Surrogate-model predictions

1. HfO2 [Pca21, orthorhombic], W-C pair (W_Hf–C_O): ML-estimated HSE06 binding energy (positive if they attract) (C_O(+2) + W_Hf(+2) → C_O–W_Hf(+4)) 0.97 eV